{"compound": "Zn2Si3O8", "space_group": "P4332", "method": "ML-r2SCANh", "low-frequency dielectric constant": 8}
{"compound": "Ca2Ti3O8", "space_group": "C2/m", "method": "ML-r2SCAN+U and HSE06", "low-frequency dielectric constant": 45}
{"compound": "CdZnSn2As4", "space_group": "I-4", "method": "ML-r2SCANh", "low-frequency dielectric constant": 16}
{"compound": "Ca2MnThO6", "space_group": "Immm", "method": "ML-r2SCAN+U and HSE06", "low-frequency dielectric constant": 28}
{"compound": "CsCd4As3", "space_group": "P4/mmm", "method": "ML-DFT-r2SCAN", "low-frequency dielectric constant": 24}
{"compound": "Bi2Be3W2O12", "space_group": "I41/acd", "method": "ML-r2SCAN, with HSE06's ε∞", "low-frequency dielectric constant": 36}
{"compound": "CsCeMg2V6O17", "space_group": "R-3m", "method": "ML-r2SCAN+U and HSE06", "low-frequency dielectric constant": 10}
{"compound": "nickel(II) pyrovanadate (Ni2V2O7)", "space_group": "C2/m", "method": "ML-DFT-r2SCAN", "low-frequency dielectric constant": 17}
{"compound": "GeBi4PtO7(BO3)2", "space_group": "P1", "method": "ML-DFT-HSE06", "low-frequency dielectric constant": 24}
{"compound": "Sc2GeTe3Se", "space_group": "Cmcm", "method": "ML-r2SCAN and r2SCAN+rVV10", "low-frequency dielectric constant": 53}
{"compound": "MgMn3Se8", "space_group": "Pmn21", "method": "ML-r2SCAN and r2SCAN+rVV10", "low-frequency dielectric constant": 18}
{"compound": "CaZrV2O8", "space_group": "C2/m", "method": "ML-DFT-r2SCAN", "low-frequency dielectric constant": 15}
{"compound": "NdCdSbO", "space_group": "P4/nmm", "method": "ML-HSEsol", "low-frequency dielectric constant": 24}
{"compound": "Cs2VSe3", "space_group": "C2/m", "method": "ML-r2SCAN+rVV10 and HSE06", "low-frequency dielectric constant": 7}
{"compound": "Al7TcGeO8", "space_group": "F-43m", "method": "ML-DFT-r2SCAN", "low-frequency dielectric constant": 10}
{"compound": "CaThTa2O8", "space_group": "C2", "method": "ML-DFT-HSE06", "low-frequency dielectric constant": 25}